Neither calculated nor measured, every value below is a machine-learned model's estimate of what the named method would find. Some random noise has been added.

Using surrogate r2SCAN+rVV10, we find that the relaxed separation energy per unit area for the Sn(100)/CuAl2-type Mo2B(101) stack with C at an areal density of 5.0 nm^-2 between the layers (remark: this method has passed no lab check, and failed one on pairs that react) is 2.0 J/m².
For an extra Pd atom between lattice sites held at a single AsV defect in germanium, the surrogate HSE06 interstitial detachment energy (cost of moving the added interstitial far from the cluster, all species neutral) is about 3.3 eV.
This section concerns one Te atom in place of a host Ge atom placed at the Yb-on-Ge(110) interface (remark: an idealized interface), whose segregation energy per atom (most stable interface position minus a position inside the semiconductor) in surrogate r2SCAN is -3.53 eV.
Checked the surrogate HSE06 incremental binding energy (separate cluster and interstitial minus the combined complex, all neutral) for the defect in Si made by adding one Pd atom in an interstitial position to the vacancy-dopant cluster Se2V and got 2.66 eV.
Next is Pd on the Ge sublattice adjacent to the Nb_i defect in germanium (remark: all defects neutral), where surrogate HSE06 puts the defect-defect binding energy at 1.92 eV.
The predicted bulk-to-interface transfer energy (dopant energy at the best interface site minus that in the semiconductor) for the Mn interstitial at an interface site in the W5Si3/Si(111) stack (remark: an idealized interface), using surrogate r2SCAN, is -2.7 eV.
Our surrogate HSE06 estimate of the complex binding energy (sum of the two neutral formation energies minus that of the neutral pair) for Mo at a site normally held by Zn as a nearest neighbour of one Al atom in an interstitial position in wurtzite ZnO is -0.4 eV.
Surrogate r2SCAN predicts the segregation energy (dopant energy at the best interface site minus that inside the semiconductor) for amorphous Ga0.9Al0.1O1.5 on Si(001) with interstitial Au at the interface (remark: an idealized interface; a learned potential made the glass) to be about -1.2 eV.
With the surrogate r2SCAN functional, the interfacial work of separation for the interface between Os(0001) and ReB2(11-20) (rhenium diboride structure) containing 1/4 ML of N (remark: not checked against measurements) works out to 3.83 J/m².
In surrogate r2SCAN, the relaxed work of separation associated with a film of Al3Sc(111) on anti-CdI2-type Ta2C(0001) with C at an areal density of 8.3 nm^-2 at the interface (remark: not checked against measurements) is about 4.2 J/m².
